Rough figures, taken from calculations and perturbed at random

alpha-quartz SiO2 in P3221, vacancy–zirconium complex (Va_{O}–Zr_{Si}) | approximate HSE06 (remark: Zr_Si–v_O(+2) may not be converged) | charge-state transition level (0/2+) referenced to the VBM: 3.26 eV
HfO2 in Pca21, Si on Hf's site next to Y on Hf's site | approximate HSE06 (remark: the host may rearrange around Si_Hf–Y_Hf(+1)) | charge-state transition level (0/+) referenced to the VBM: 0.4 eV